Approximate values from a learned model for possibly hypothetical materials (not simulated directly).

According to ML-r²SCAN, a (111)-oriented orthorhombic Ag₂MgGeS₄ surface (Pmn2₁) (from the bulk band edges) has an ionization potential of 5.78 eV.

At the ML-r2SCAN with HSE06 band edges level, a carbon-on-nitrogen substitution in tetragonal CaMg₃SiN₄ (I4₁/a) (in the growth that favours it most) (remark: further charges may be stable) shows a formation energy with Fermi level in mid gap of 1.56 eV.

According to ML-r²SCAN, monoclinic sodium lanthanum uranium sulfide (Na₃La₂US₆) (C2/m) has a mean electron effective mass of 0.65 electron masses.

According to ML-r2SCAN+rVV10 with HSE06 band edges, ZnTe (110) [F4̄3m] on top of Y₆WO₁₂ (011̄2) [R3̄] has a valence offset (film less substrate) of 2.41 eV.

At the ML-r²SCAN level, Rb2NaGaO3 (C2/m) shows an electronic permittivity of 2.89.

According to ML-r²SCAN, tetragonal Hg₂TeS (I4̄2d) has a resistivity at 300 K of 79 μΩ cm.

According to ML-r2SCAN+rVV10, the (130) surface of Cs2Ag2HfS4 (C222) has a surface energy of 0.47 J/m².

According to ML-r2SCAN+rVV10 with HSE06 band edges, PbTiO₃ (100) [P4mm] on top of MoTe₂ (0001) [P6₃/mmc] has a valence offset (film less substrate) of -0.69 eV.

At the ML-HSE06 with spin–orbit coupling level, Al0.8125Ga0.1875Sb/AlAs0.125Sb0.875 on InAs(001) (remark: this method failed a lab check) shows an electron barrier from the first layer into the second of -0.03 eV.

According to ML-r²SCAN, monoclinic Sr₅Sn₃Pt₂Au₁₀ intermetallic (P2₁/m) has a bulk modulus of 72 GPa.

According to ML-r²SCAN, a (0001)-oriented hexagonal Co₂Ag₅B₃C₅ surface (P6₃/mmc) has a work function of 4.16 eV.

At the ML-r²SCAN level, trigonal strontium gallium aluminum sulfide (SrGaAlS₄) (P3m1) shows a mean electron effective mass of 0.33 electron masses.

At the ML-RPBE level, the (101) face of tetragonal TiIn intermetallic (P4/mmm) shows an adsorption energy of H by RPBE of -0.60 eV.

At the ML-r²SCAN level, crystalline LuN on an a-ZrO₂ substrate, interfacial oxygen 7 nm⁻² (remark: a learned potential made the glass) shows a unrelaxed work of separation of 4.04 J/m².

According to ML-r²SCAN, one copper and one antimony atom with their lattice sites swapped in monoclinic LaCu₁₀Sb₃As₂ (Cm) (charge: 0) has an energy to exchange two nearby atoms of 1.38 eV.

At the ML-r2SCAN+rVV10 with HSE06 band edges level, RuAl₂ (111) [Fddd] on top of BP (110) [F4̄3m] shows a valence offset (film less substrate) of 1.04 eV.